Approximate values from a learned model (not first-principles results)

1. Au6 Fe1 In2 Ni1 in I4mm: ML-r2SCAN avg. Im ε_inter for λ from 800 to 2500 nm 50
2. Ba2 Ni1 O7 Ti2 in P-421m: ML-r2SCAN+U Curie–Weiss temperature -9 K
3. Fe28 Pd3 Pt1 V8 in Pmmm: ML-r2SCAN absolute value of the spin polarization at EF 33 %
4. Li13Sn5 in P-3m1: ML-r2SCAN universal anisotropy index (5G_V/GR + KV/KR − 6) 2.1